About these data: all values are estimated by a machine-learned model of the named method and are neither calculated nor measured. Some random noise has been added.

The short answer is that the ML-predicted HSE06 binding energy (separated minus paired, all defects neutral) for the nearest-neighbour configuration of the Mn_i defect and one Al atom in place of a host Si atom in SiGe (F-43m) is about 1.3 eV.
The value we adopt for the ML-predicted HSE06 neutral complex binding energy of a defect pair in germanium with Sn at a site normally held by Ge next to substitutional Ta is about 0.03 eV.
The value we adopt for the ML-predicted HSE06 total complex binding energy (summed formation energies of the neutral constituents minus that of the neutral cluster) of a cluster of one Mg and three Bi substituted next to a vacancy in Ge is 6.4 eV.
Here the neutral complex binding energy for the nearest-neighbour pair of Fe occupying one Si site and In on the Si sublattice in SiGe is given by ML-predicted HSE06 as 0.16 eV.
With exchange and correlation described by ML-predicted HSE06, the total binding energy (fully separated minus clustered, neutral charge states throughout) for a vacancy decorated with one Sn and three Mg on adjacent substitutional sites in silicon is 6.0 eV.
